Estimates, from a fitted model

# ML-estimated fusion temperature [K]; ML-estimated incompressibility [GPa]
TeBr4 | 451 10.4
RbEr0.05Y0.95O2 | 2112 86
Sm(BS2)3 | 1191 55
Lu2InPt2 | 1883 115
Rb7Tb2MgCl15 | 1010 19.7
LiCa | 642 14.7
SiAl | 956 83
Bi2Ga3SSe | 862 45.1
As5In6P | 1164 60
Li2ZrBr6 | 793 16.3
SmFe(GaO3)2 | 1706 170
Ge2Mn [I4/mmm] | 1027 90
Ti2Zr | 1720 98
In7Fe3 | 949 80
BrO | 270 8.9
Y9Ru2 | 1358 55
K3HfMgCl9 | 908 20.8
BBi | 1041 86
Ba2Tb3I4Br9 | 929 22.5
Be12Co | 1700 129
NbRh2Al | 2035 219
Tl2SeCl6 | 675 20.4
KEuI4 | 790 13.0
NdSr | 1111 19.4
Cu2Ni6Ag2As5 | 1102 124
KCuPdF5 | 958 34.8
CaZn | 930 34.1
DySe | 2468 84
Dy6Zr23 | 1692 75
Ga2HgTe4 [I-4, tetragonal] | 1000 32.4
Na2H5F7 | 346 18.0
EuBi | 1506 40.5